Machine-learning estimates, not calculations

## Pnma PtSi(011) with a Fm-3m Au(111) overlayer
ML-estimated r²SCAN+rVV10 results
ideal work of separation (W_sep): 2.4 J/m^2